Output of a DFT surrogate for known or invented materials (not first-principles results).

At the ML model of the study of a defect (r2SCAN+rVV10, against HSE06's band edges) level, H at an interstitial site in hexagonal GeI2 (P6_3/m) (remark: further charges may be stable) shows a defect's formation energy in mid-gap, under the growth that favours it of 1.49 eV.
According to ML-RPBE, the (111) surface of SrCo2Sn8 (Cccm) has an adsorption energy of O by RPBE of 0.11 eV.
At the ML-r2SCAN+U level, Mn3ZnSi9Ni15O40 (C2/m) shows a hole mass of 7.8 m_e.
At the ML-DFT (r2SCAN) level, a-Si0.76La0.24O1.611N0.179 (remark: a learned potential made the glass) shows a formation energy of -2.90 eV/atom.
At the ML model of the study of adsorption in HSE06+D4 (starting from r2SCAN's structures) level, the (100) surface of MgV3O (F-43m) shows an adsorption energy of COOH by HSE06+D4 of -2.86 eV.
At the ML-hybrid DFT (HSE06) level, a Cl dopant on an O site in orthorhombic Zn2AlO2N (Cmc2_1) (remark: further charges may be stable) shows a transition level above valence band (+1/0) of 3.31 eV.
According to ML-hybrid DFT (HSE06), monoclinic RbAg2Sb2IrPb2S8 (P2_1/c) has an estimated band gap of 1.81 eV.
According to ML-DFT (r2SCAN), Li4Mg3H10 (I4/mmm) has an estimated band gap of 3.72 eV.
At the ML-DFT (r2SCAN) level, cubic NiGeAl (F-43m) shows a shear modulus of 58 GPa.
At the ML-hybrid DFT (HSE06) level, an orthorhombic CaHfN2(100) slab (Pmmn) (from the bulk band edges) shows an ionization potential of 3.79 eV.
At the ML-r2SCAN with HSE06's shift level, amorphous 75.9SiO2·17.1BaO·7Ta2O5 (remark: a learned potential made the glass; this method failed a lab check) shows an estimated Tauc gap of 5.52 eV.
At the ML-DFT (r2SCAN) level, a trigonal Al2Pd3GeGa2(01-13) slab (P3m1) shows a surface energy of 1.14 J/m2.
At the ML-r2SCAN+U and HSE06 level, rhombohedral Ra2MnB6O12 (R-3) shows an electronic permittivity of 2.78.
At the ML-r2SCAN with HSE06's shift level, a-Ga26Te74 (remark: a learned potential made the glass; this method failed a lab check) shows an estimated Tauc gap of 0.73 eV.
According to ML-DFT (r2SCAN), the Sc3Ti/amorphous ZrO2 interface (remark: a learned potential made the glass) has a unrelaxed work of separation of 5.01 J/m².
According to ML-hybrid DFT (HSE06), Ge5Se8 (C2/m) has an estimated band gap of 0.06 eV.
At the ML-r2SCAN, quasi-harmonic to first order level, Y4P6N12Te (I-43m) shows a mean linear thermal expansion at 300 K by r2SCAN of 4.3 10⁻⁶/K.
According to ML-DFT (r2SCAN), the GaP (100)–IrGe interface has an interface energy of 0.95 J/m².
At the ML-r2SCAN+rVV10 level, amorphous 28.2Ga2O3·55.1HfO2·16.7ZrO2 (remark: a learned potential made the glass) shows a Young's modulus of 131 GPa.
According to ML-r2SCAN+rVV10, P6H8CoO4 (C2/c) has a shear modulus of 7.6 GPa.
According to ML-r2SCAN+rVV10, a tetragonal CoAl3(110) slab (I4/mmm) has a work function of 4.38 eV.
According to ML-r2SCAN+rVV10, Ba4N2ICl (R-3m) has an electron effective mass of 0.59 m_e.
According to ML-DFT (r2SCAN), amorphous 58.7Nb2O5·34.7HfO2·6.6Ta2O5 (remark: a learned potential made the glass) has a static dielectric constant of 21.0.
At the ML-r2SCAN with HSE06 band edges level, TaB on 3C-SiC(110) (remark: this method failed a lab check) shows an electron barrier of 0.62 eV.
According to ML-hybrid DFT (HSE06), monoclinic SrNi2(AsO4)2 (C2/m) has an estimated band gap of 4.64 eV.
According to ML-DFT (r2SCAN), InGaSn4O8 (C2/m) has a bulk modulus of 59 GPa.
At the ML-r2SCAN+rVV10 level, an orthorhombic Al8Sn7In3(010) slab (Cmmm) shows a surface energy of 0.53 J/m2.
According to ML-DFT (r2SCAN), monoclinic KMgBe2(BO3)2F (Cc) has an electronic permittivity by r2SCAN of 2.38.
At the ML-DFT (r2SCAN) level, orthorhombic Tl12Pt3Rh (Amm2) shows a shear modulus of 12.4 GPa.
At the ML-r2SCAN+rVV10 level, amorphous 73.9HfO2·13.6B2O3·12.5CaO (remark: a learned potential made the glass) shows a density of 7.39 g/cm³.
According to ML-r2SCAN+rVV10, Rb7H5Se (Cmcm) (temperature: 300) has a mean lattice thermal conductivity with one isotope of each element at 300 K by the Boltzmann equation in r2SCAN of 0.82 W/(m K).
At the ML-DFT (r2SCAN) level, the 6H-SiC (0001)–WGe2 interface shows an interface energy of 2.06 J/m².